Neural-network predictions for materials that may not exist (not calculations).

Task: estimate the ML-r2SCAN result for the (110) surface of Cu2ZnGeSe2S2 (Pmn21).
Answer: specific surface energy 0.32 J/m^2

Task: estimate the ML-r2SCAN result for rhombohedral GaNaSe₂(10-11) (R-3m).
Answer: specific surface energy 0.27 J/m^2

Q: What does ML-r2SCAN+D4 give for orthorhombic InHo₃S₆(501) (Pnnm)?
A: The specific surface energy is 0.84 J/m^2.

Task: estimate the ML-r2SCAN+rVV10 result for rhombohedral Ag₄Au₃Sb(11-20) (R-3m).
Answer: specific surface energy 0.99 J/m^2

Task: estimate the ML-r2SCAN result for orthorhombic Ni₅Cr₃(041) (Cmmm).
Answer: specific surface energy 2.50 J/m^2

Task: estimate the ML-r2SCAN result for cubic RhW(110) (Fd-3m).
Answer: specific surface energy 2.81 J/m^2

Task: estimate the ML-PBEsol result for the (111) surface of Hf5AgMg3 (I-43m).
Answer: specific surface energy 1.55 J/m^2

Q: What does ML-PBEsol give for orthorhombic Zn₂AuLa(100) (Amm2)?
A: The specific surface energy is 1.08 J/m^2.

Task: estimate the ML-r2SCAN result for trigonal Ag₆V₂C(10-10) (P-3m1).
Answer: specific surface energy 1.16 J/m^2

Q: What does ML-r2SCAN give for the (001) surface of K2AgTaS4 (I-42m)?
A: The specific surface energy is 0.22 J/m^2.

Q: What does ML-r2SCAN+rVV10 give for orthorhombic NbCsO₂Br₂(110) (Pnma)?
A: The specific surface energy is 0.22 J/m^2.

Task: estimate the ML-r2SCAN result for the (310) surface of BaAg8Al4 (I4/mmm).
Answer: specific surface energy 0.92 J/m^2

Q: What does ML-r2SCAN give for cubic Be₁₃Ca(110) (Fm-3c)?
A: The specific surface energy is 2.28 J/m^2.

Task: estimate the ML-r2SCAN result for tetragonal Mn₅Cr₄V(112) (P4/mmm).
Answer: specific surface energy 2.10 J/m^2

Task: estimate the ML-r2SCAN result for monoclinic Nb₃Ba₄F₂₃(010) (Cc).
Answer: specific surface energy 0.31 J/m^2

Q: What does ML-PBEsol give for orthorhombic PtRh₅Ti₆(101) (Immm)?
A: The specific surface energy is 2.20 J/m^2.

Task: estimate the ML-r2SCAN result for tetragonal SnCaSb₂(112) (I4/mcm).
Answer: specific surface energy 0.41 J/m^2

Task: estimate the ML-r2SCAN result for monoclinic OsCa₂O₄(010) (P2₁/c).
Answer: specific surface energy 1.15 J/m^2

Q: What does ML-r2SCAN give for tetragonal InZnSc₆(101) (P4/mmm)?
A: The specific surface energy is 1.37 J/m^2.

Q: What does ML-r2SCAN+U give for orthorhombic Mg₂Ca₄O₇(201) (Cmce)?
A: The specific surface energy is 0.98 J/m^2.

Task: estimate the ML-r2SCAN result for tetragonal Pt₄Co₈Zn₂₄Zr₃(114) (P4/mmm).
Answer: specific surface energy 1.52 J/m^2

Q: What does ML-PBEsol give for tetragonal Na₂Si(312) (I4/mcm)?
A: The specific surface energy is 0.34 J/m^2.

Q: What does ML-r2SCAN give for orthorhombic Au₄Y₃Ge₄(112) (Immm)?
A: The specific surface energy is 1.01 J/m^2.

Task: estimate the ML-r2SCAN result for hexagonal AlAg₃P₂(11-20) (P-62m).
Answer: specific surface energy 0.52 J/m^2